Estimates from a network trained on simulations for materials that may not exist

Task: estimate the ML-HSE06 result for an As_K center in PdK4As2S8 (P-1) (remark: further charges may be stable).
Answer: transition level above valence band (+1/0) 0.98 eV

Q: What does ML-HSE06 with spin–orbit coupling give for GaAs0.4375Sb0.5625/InAs on GaSb(110) (remark: this method failed a lab check)?
A: The electron barrier from the first layer into the second is -0.35 eV.

Q: What does ML-r2SCAN give for a (100)-oriented Pt2TaSi3 surface (Pmc2_1)?
A: The surface energy is 1.93 J/m2.

Task: estimate the ML-r2SCAN result for AlZnZr2 (P4/mmm).
Answer: shear modulus 44.1 GPa

Q: What does ML-r2SCAN give for Hf2Ge3Si (Pmma)?
A: The energy of formation is -0.48 eV/atom.

Task: estimate the ML-r2SCAN+rVV10 result for a (100)-oriented Cr2MoTi surface (Fm-3m).
Answer: work function 3.78 eV

Q: What does ML-r2SCAN with HSE06 band edges give for a Ga_Pb center in PbCO3 (lead carbonate) (Pnma) (at the chemical potential limit most favorable to the defect) (remark: further charges may be stable)?
A: The formation energy with Fermi level in mid gap is 1.52 eV.

Task: estimate the ML-r2SCAN result for Cr in Ir at 450 K.
Answer: free energy of segregation to grain boundaries -0.13 eV

Task: estimate the ML-r2SCAN with HSE06 band edges result for a Sc_Ni center in AlNiScO4 (R3m) (remark: further charges may be stable).
Answer: transition level above valence band (0/-1) 4.32 eV

Task: estimate the ML-r2SCAN+rVV10 result for trigonal Ta2C(10-10) with a trigonal Ta2C(01-11) overlayer (remark: this method failed a lab check).
Answer: work of separation 5.05 J/m²

Q: What does ML-r2SCAN with HSE06 band edges give for a Ge_O center in Li2GeO3 (lithium metagermanate) (C2/m) (at the chemical potential limit most favorable to the defect) (remark: further charges may be stable)?
A: The formation energy with Fermi level in mid gap is 4.68 eV.

Q: What does ML-r2SCAN give for a CaCu electrode on a-ZrO2 (remark: a learned potential made the glass; this method failed a lab check)?
A: The effective work function is 3.56 eV.

Q: What does ML-r2SCAN+rVV10 give for rhombohedral KYS2(10-14) with a cubic ScNiBi(110) overlayer (remark: this method failed a lab check)?
A: The work of separation is 0.77 J/m².

Q: What does ML-r2SCAN+D4 give for CoYAs (F-43m)?
A: The bulk modulus is 97 GPa.

Task: estimate the ML-r2SCAN result for GaBiCaB2O7 (Cmm2) (remark: without LO-TO splitting).
Answer: top optical phonon 1116 cm-1

Q: What does ML-HSE06 with spin–orbit coupling give for a Si0.1875Ge0.78125Sn0.03125/Ge0.5Si0.5 heterostructure grown on Si(001) (remark: this method failed a lab check)?
A: The electron barrier from the first layer into the second is -0.11 eV.